Approximate values from a learned model (not calculations).

O2P (F-43m) | ML-r2SCAN and r2SCAN+rVV10 | ε(0): 5.16
BBr (P-3m1) | ML-r2SCAN and r2SCAN+rVV10 | ε(0): 4.57
GeBiSe (Pnna) | ML-r2SCAN and r2SCAN+rVV10 | ε(0): 16.7
V2TbK2LiO8 (P-3m1) | ML-r2SCAN meta-GGA | ε(0): 11.6
AlLa3O6 (F-43m) | ML-r2SCAN meta-GGA | ε(0): 16.9
Fe4NiLi3O8 (C2/m) | ML-r2SCAN+U and HSE06 | ε(0): 20.2
scandium orthoarsenate (P2_1/c) | ML-HSE06 hybrid DFT | ε(0): 13.3
ZrGeCl6 (P2/c) | ML-PBE0 | ε(0): 12.4
BaAlGeH (P3m1) | ML-r2SCAN meta-GGA | ε(0): 18.5
C2H6N4O (P2_1/c) | ML-r2SCAN meta-GGA | ε(0): 4.25
Ca4Cd6MoSe13 (I-4m2) | ML-r2SCAN and r2SCAN+rVV10 | ε(0): 10.1
PuLuO4 (P4/mmm) | ML-HSE06 hybrid DFT | ε(0): 22.4
TiLa2BaN4 (Pm) | ML-r2SCAN meta-GGA | ε(0): 29.5
Gd5Sc3O12 (I212121) | ML-r2SCAN meta-GGA | ε(0): 15.2
GdOHSe (Cmme) | ML-r2SCAN meta-GGA | ε(0): 14.6
In2Al3Lu3Ca3O15 (P-1) | ML-r2SCAN meta-GGA | ε(0): 16.7
Sn2Na4Si3O12 (R-3c) | ML-HSE06 hybrid DFT | ε(0): 9.6
In2Rb6Te6CS (P-62m) | ML-r2SCAN meta-GGA | ε(0): 7.8
CrMg2TeO6 (Fm-3m) | ML-r2SCAN+U and HSE06 | ε(0): 17.1
Sn4Te2SeO (I4/mmm) | ML-r2SCAN and r2SCAN+rVV10 | ε(0): 172
PrOI (P4/nmm) | ML-PBE0 | ε(0): 11.0
Mo3NiGdKO12 (I-4c2) | ML-r2SCAN+U, with HSE06's ε∞ | ε(0): 9.1
Ba7HfY6O18 (R-3) | ML-r2SCAN meta-GGA | ε(0): 23.0
Ti3Pt2O8 (C2/m) | ML-r2SCAN+U, with HSE06's ε∞ | ε(0): 37.7